Machine-learning estimates, not calculations

formula	space group	case	functional	E_bind for F_i′ + N_i′′′ ⇌ (F_i-N_i)′′′′ (energy released on pairing) [eV]
monoclinic hafnium(IV) oxide	P21/c, No. 14	F_i-N_i pair	surrogate HSE06	-0.1